Estimates for ideal, clean interfaces

Formula & Method & Remark & Work of separation W_sep [J/m2] \\
\hline
cubic MgPd(100) deposited on cubic TiN(100) & ML-r2SCAN+rVV10 & - & 1.93 \\
CsCl-type HoRh(100) deposited on trigonal Nd2O2Se(0001) & ML-r2SCAN+rVV10 & this method failed a lab check: work of separation & 1.83 \\
cubic LiZn(100) deposited on marcasite-type OsSb2(101) & ML-r2SCAN+rVV10 & this method failed a lab check: work of separation & 2.04 \\
Cmcm CaTi2O4(001) on P-6m2 MoP(10-10) & ML-r2SCAN+rVV10 & - & 1.93 \\